Estimated by a model fitted to DFT

crystal  symmetry  case  theory  result
HfO2  Pca21  Sr_Hf substitutional defect next to Lu occupying one Hf site  ML-estimated HSE06  binding energy (positive if they attract) (between neutral defects) 0.54 eV
3C-SiC  -  Ge on Si's site next to a vacancy of Si  surrogate HSE06  pair binding energy (Ge_Si(0) + v_Si(+1) → Ge_Si–v_Si(+1)) -0.03 eV
c-Si  -  Se at a site normally held by Si with one Co atom in an interstitial position as its nearest neighbour  surrogate HSE06  binding energy for Se_Si(+1) + Co_i(+1) → Se_Si–Co_i(+2) -0.22 eV
sapphire (Al2O3)  -  single Cr interstitial as a nearest neighbour of a single Li atom replacing Al  ML-predicted HSE06  pair binding energy (Li_Al(-2) + Cr_i(+3) → Li_Al–Cr_i(+1)) 3.49 eV
β-Ga2O3  -  Ga in place of one O atom next to a Mo atom occupying a Ga site  estimated HSE06  binding energy (positive if they attract) (Ga_O(0) + Mo_Ga(+1) → Ga_O–Mo_Ga(+1)) 1.43 eV